Surrogate-model predictions

Crystal	Theory	Work of separation [J/m²]
P63/mmc Nb2GaC(0001) on P42/mnm MoO2(100)	estimated r2SCAN+rVV10	3.53
Fm-3m Fe3Al(100) on Fm-3m LaH2(110)	estimated r2SCAN+rVV10	1.84
SrGa4 (112) (I4/mmm) covered by Ni (111) (Fm-3m)	estimated r2SCAN+rVV10	2.84
Ag (110) (Fm-3m) covered by Ag2F (10-10) (P-3m1)	estimated r2SCAN+rVV10	1.66